These calculated values have been blurred a little, so none is exact.

We report the approximate r2SCAN (5+/3+) defect level above the top of the valence band for the N-Ti pair (NO–TiHf) in ordered Hf0.5Zr0.5O2 (Pc, ordered alloy) (remark: the host may rearrange around N_O–Ti_Hf(+5)) as about 0.87 eV.
Approximate r2SCAN puts the partitioning energy (bulk Al0.25Ga0.75N minus bulk GaN) for substitutional Sn on the Al or Ga site at the Al0.25Ga0.75N/GaN(0001) heterointerface (2.85×10¹⁴ cm⁻²) at about 0.02 eV.
For the E_bind ((Sc_Hf–Sc_Hf)^0 from Sc_Hf^0 + Sc_Hf^0, energy cost of separating the pair) for the Sc-Sc pair (ScHf–ScHf) in polar orthorhombic HfO2 (Pca21), the approximate r2SCAN value is about 0.8 eV.
The approximate HSE06 result for the energy of segregation from the germanium interior to the interface of Se substituting for Ge at the interface between GaAs and the Ge(001) substrate (1.55×10¹⁴ cm⁻²) is -0.49 eV.
Approximate HSE06 predicts the solute energy relative to the main interface site (Si site, second atomic layer on the Si side) for substitutional Sn on Ge or Si sites at the Si/Si0.75Ge0.25(001) heterointerface (1.66×10¹⁴ cm⁻²) (remark: the alloy is an ordered stand-in) to be -0.1 eV.
Approximate PBE0 predicts the E_bind ((Ga_Hf–Si_Hf)^3- from Ga_Hf^- + Si_Hf^2-, energy cost of separating the pair) for the Ga-Si pair (GaHf–SiHf) in ordered Hf0.5Zr0.5O2 (Pc, ordered alloy) (remark: some electrons of Ga_Hf–Si_Hf(-3) may be the host's own; some electrons of Si_Hf(-2) may be the host's own) to be 0.46 eV.
The E_bind (Fermi energy at mid-gap, energy cost of separating the pair) for the Ge-Mg pair (GeSi–MgSi) in α-quartz SiO2, according to approximate HSE06, is 0.20 eV.
Within approximate PBE0, the metastable (+/0) defect level above the top of the valence band for the Mg-vacancy pair (MgAl–VAl) in 2H-AlN (remark: Mg_Al–v_Al can rearrange into a lower defect) comes to 0.87 eV.
If approximate r2SCAN+rVV10 with HSE06 band edges is used for 1L-MoSeS/1L-MoS2, the resulting conduction band offset ΔEc (positive if lower in MoS2) is about -0.18 eV.
